Values estimated by a neural network for possibly hypothetical materials.

When Dy2CaTiO6 (P21/c) is calculated with ML-r2SCAN+rVV10, the ε_s is 28.6.
When CsSe3S3 (P-1) is calculated with ML-r2SCAN+rVV10, the ε_s is 7.3.
When CsWSbO6 (Ima2) is calculated with ML-DFT (r2SCAN), the ε_s is 17.3.
We ran ML-r2SCAN+U and HSE06 on Bi2FeInO6 (R3) and found that its ε_s is 36.8.
We ran ML-r2SCAN+rVV10 on Cs4SnSe4 (P-421c) and found that its ε_s is 7.4.
When MgCoAlO4 (Imma) is calculated with ML-r2SCAN+U and HSE06, the ε_s is 8.0.
We ran ML-DFT (r2SCAN) on CaCl2F8 (Aem2) and found that its ε_s is 5.76.
We ran ML-hybrid DFT (HSE06) on NbSbO5 (C2/c) and found that its ε_s is 29.3.
We ran ML-r2SCAN and HSE06 on La3Lu13O24 (C2) and found that its ε_s is 13.6.
We ran ML-DFT (r2SCAN) on RbLiInF5 (C2/c) and found that its ε_s is 6.11.
We ran ML-r2SCAN and r2SCAN+rVV10 on K4BeAs2 (R-3m) and found that its ε_s is 7.6.
We ran ML-r2SCAN+U+rVV10 and HSE06 on CoRe7F31 (P21/c) and found that its ε_s is 4.96.